# ML estimates for materials that may not exist (not calculations)

At the ML-r2SCAN level, Si28.5La5.8O65.7 glass (remark: a learned potential made the glass) shows an estimated band gap (tail states included) of 4.6 eV.

According to ML-r2SCAN+U, tetragonal CaLa2Co3WO10 in I41/amd has an estimated E_gap of 2.2 eV.